| formula | space group | functional | ω$_p$ [eV] |
|---|---|---|---|
| Zn$_2$Au$_3$Mg$_3$ | Immm, #71 | ML-r2SCAN | 7.69 |